Estimated by a model fitted to DFT

Task: estimate the ML-predicted HSE06 result for a rhenium–yttrium defect pair (Re_Hf–Y_Hf) in o-HfO₂ (#29) (remark: shallow levels aren't counted).
Answer: charge-state transition level (-2/-3) under the CBM 0.98 eV